A fitted model's guesses for possibly hypothetical materials (not calculations)

formula; symmetry; case; functional; remark; result
glassy (HfO2)0.61(WO3)0.39; -; -; ML-r²SCAN with HSE06's shift; "a learned potential made the glass; this method failed a lab check"; predicted Tauc bandgap Eg 4.16 eV
Y6AgPd3Se2; C2/m; -; ML-r²SCAN+rVV10; -; heat of formation -1.13 eV per atom
zirconium (0001)–monolayer WSSe (S side down) interface; -; -; ML-r²SCAN+rVV10 with HSE06 band edges; this method failed a lab check; electron barrier height 0.70 eV
Rb2Na16AcGa6P13; P21/c; -; ML-r²SCAN; -; high-frequency dielectric constant 6.66
glassy (SiO2)0.44(BaO)0.36(ZrO2)0.2; -; -; ML-r²SCAN with HSE06's shift; "a learned potential made the glass; this method failed a lab check"; predicted Tauc bandgap Eg 5.70 eV
Bi2ScFeS6; Cm; (010) face; ML-r²SCAN; -; IP 5.90 eV
Zn4(P2S6)3; C2/m; S-site F; ML-DD-RSH-CAM; further charges may be stable; ε(0/1+) − Ev 1.83 eV
CdInSbTe; Pca21; -; ML-r²SCAN; -; static dielectric constant ε0 13.4
calcium (111) on a berlinite-structured aluminum phosphate (10−12) substrate; -; -; ML-r²SCAN+rVV10; this method failed a lab check; work of separation 1.31 J/m²
NiTa7Pt4; P-3m1; -; ML-r²SCAN; -; heat of formation -0.46 eV per atom
Er2NBr2; P-3m1; -; ML-r²SCAN+rVV10; -; heat of formation -2.05 eV per atom
Ag2Al2Te3Se; Pca21; -; ML-r²SCAN; -; ε_elec from r2SCAN 7.16